Surrogate-model predictions

Formula; Functional; Remark; Work of separation [J/m^2]
tetragonal ZrSiSe(001)/tetragonal W2B(001) stack; estimated r²SCAN+rVV10; -; 2.32
R-3c Ni3C(10-14) on Fm-3m Li3Sb(110); estimated r²SCAN+rVV10; this method failed a lab check: work of separation; 2.29
MAX-phase Ti2GaN(0001)/fluorite-type HgF2(111) stack; estimated r²SCAN+rVV10; this method failed a lab check: work of separation; 5.23
C15 YRh2(110)/cubic TbHg(110) stack; estimated r²SCAN+rVV10; -; 3.29
CsCl-type ThTe(111)/perovskite LaRhO3(110) stack; estimated r²SCAN+rVV10; this method failed a lab check: work of separation; 5.03
Ti(0001) on TiSi2(111) (C54 structure); estimated r²SCAN+rVV10; this method has passed no lab check, and failed one on pairs that react; 3.87
hexagonal NbSi2(0001)/cubic CuI(111)A stack; estimated r²SCAN+rVV10; this method failed a lab check: work of separation; 1.21
hexagonal TiB2(10-12)/tetragonal FeNi(101) stack; estimated r²SCAN+rVV10; -; 4.39
TaN(11-20) (P-6m2)/orthorhombic ZrTe5(010) stack; estimated r²SCAN+rVV10; -; 1.25
η′-Cu6Sn5(100)/cubic ScPt(110) stack; estimated r²SCAN+rVV10; -; 2.08
Pm-3m ScPt(110) on Pnma CsPbBr3(010); estimated r²SCAN+rVV10; this method failed a lab check: work of separation; 1.09
tetragonal FePt(101)/trigonal MgO2H2(0001) stack; estimated r²SCAN+rVV10; this method failed a lab check: work of separation; 0.39